Q: What does ML-r2SCAN+rVV10 give for MgCs6Cu3TlSe13 (space group P21/m) (temperature: 300)?
A: The directionally averaged lattice thermal conductivity κl at 300 K for a monoisotopic composition (Peierls–Boltzmann equation, r2SCAN) is 0.4 W m-1 K-1.

Q: What does ML-PBEsol give for AlCo2Ge3Pt2 (space group P21)?
A: The B0 is 176 GPa.

Task: estimate the ML-r2SCAN result for VTaGe2 (space group P21).
Answer: E_form -0.3 eV atom⁻¹

Q: What does ML-r2SCAN with HSE06 band edges give for In on the Ga site in Ga2InScO6 (space group P1) (remark: further charges may be stable)?
A: The ε(+/0) − Ev is 0.6 eV.

Q: What does ML-r2SCAN with HSE06 band edges give for a vanadium-for-As substitution in Zn2AsP (space group Pca21) (remark: further charges may be stable)?
A: The ε(0/-) − Ev is 0.5 eV.

Q: What does ML-r2SCAN+rVV10 give for amorphous Ge58Hf29Si7Zn6 oxide (remark: a learned potential made the glass)?
A: The Young's modulus is 77 GPa.

Q: What does ML-HSE06 give for ZrNa2F6 (space group P321)?
A: The estimated energy gap is 9.1 eV.

Q: What does ML-r2SCAN with HSE06 band edges give for N on O's site in AgSO3F (space group P21) (remark: further charges may be stable)?
A: The ε(+/0) − Ev is 0.5 eV.

Task: estimate the ML-GW (G0W0@r2SCAN) result for Pb3Si2O7 (space group P21/c).
Answer: estimated energy gap 4.9 eV

Q: What does ML-r2SCAN+rVV10 give for In2BaTe2S2 (space group F222)?
A: The estimated energy gap is 2.0 eV.

Q: What does ML-r2SCAN+rVV10 with HSE06 band edges give for the yttrium monosilicide (111) (Cmcm)/zirconium silicate (110) (I41/amd) contact, fit 2 (remark: this method failed a lab check)?
A: The ΦBn is 1.4 eV.

Task: estimate the ML-r2SCAN result for silver/zinc telluride (001).
Answer: interfacial energy 0.7 J/m2

Task: estimate the ML-r2SCANh result for Al6In17ScO36 (space group P1).
Answer: estimated energy gap 3.4 eV

Q: What does ML-r2SCAN give for O and S on each other's sites in La2O2S (space group P-3m1) (charge: 0)?
A: The close anti-site pair energy is 3.0 eV.

Task: estimate the ML-HSE06 result for GaC3 (space group P63mc).
Answer: estimated energy gap 0.1 eV

Q: What does ML-r2SCAN give for Ir4RuFe (space group Pmmm)?
A: The plasma frequency is 4.8 eV.

Q: What does an ML model of the study of a defect (r2SCAN, against HSE06's band edges) give for a Te-for-F substitution in CuSrSF (space group P4/nmm) (remark: further charges may be stable)?
A: The defect formation enthalpy at mid-gap EF under the growth conditions most favourable to the defect is 4.1 eV.

Q: What does ML-r2SCAN+rVV10 give for tungsten disilicide (110) (I4/mmm) on a barium orthovanadate (01-12) (R-3m) substrate (remark: this method failed a lab check)?
A: The work per unit area to separate the interface into two free surfaces is 0.9 J/m2.

Q: What does ML-r2SCAN+rVV10 with HSE06 band edges give for monolayer SnS2 on TiN(100) (remark: this method failed a lab check)?
A: The ΦBn is 0.1 eV.

Task: estimate the ML-r2SCAN result for an isolated Y solute atom in fcc Zn.
Answer: ΔH_sol (elemental solute reference) -0.7 eV

Task: estimate the ML-r2SCAN+rVV10 result for amorphous hafnium titanium oxide (Ti/(Hf+Ti) = 0.31) (remark: a learned potential made the glass).
Answer: formation energy relative to the pure elements -3.6 eV atom⁻¹

Task: estimate the ML-GW (G0W0@r2SCAN) result for SnZr2PuRa2O10 (space group Fm-3m).
Answer: estimated energy gap 3.1 eV

Q: What does ML-r2SCAN give for amorphous Hf–Ga–Ge (40 at.% Hf, 15 at.% Ga and 45 at.% Ge) (remark: a learned potential made the glass)?
A: The DC dielectric constant is 19.

Q: What does ML-r2SCAN give for TbRu2Si2 (space group I4/mmm) (remark: 4f levels left out)?
A: The estimated energy gap is 0.0 eV.

Task: estimate the ML-r2SCAN result for the (010) face of HfEr2Ge6 (space group Amm2).
Answer: surface energy σ 1.2 J/m2

Q: What does ML-r2SCAN+rVV10 give for amorphous NbSiOx (Nb:Si = 54:46) (remark: a learned potential made the glass)?
A: The formation energy relative to the pure elements is -2.9 eV atom⁻¹.

Q: What does ML-r2SCAN+rVV10 give for amorphous Ge–Si–Te (10 at.% Ge, 36 at.% Si and 54 at.% Te) (remark: a learned potential made the glass)?
A: The density is 4.4 g/cm3.

Q: What does ML-r2SCAN+rVV10 give for amorphous SnZnZrOx (Sn:Zn:Zr = 48:33:19) (remark: a learned potential made the glass)?
A: The Young's modulus is 121 GPa.

Q: What does ML-r2SCAN+U give for RuLaCrO6 (space group P42nm) (remark: without LO-TO splitting)?
A: The highest Γ-point phonon frequency is 742 1/cm.

Q: What does ML-r2SCAN+rVV10 with HSE06 band edges give for Fm-3m Al(100) on P3121 Te(10-10) (remark: this method failed a lab check)?
A: The ΦBn is 0.3 eV.

Q: What does ML-r2SCAN with HSE06 band edges give for Zn on the Sr site in ZnSrOS (space group P212121) (in the growth that favours it most) (remark: further charges may be stable)?
A: The formation energy (EF = Eg/2) is 1.5 eV.

Task: estimate the ML-r2SCAN+U result for ScSO4 (space group P2/c).
Answer: direction-averaged coefficient of linear thermal expansion (CLTE) at 300 K 9 ppm/°C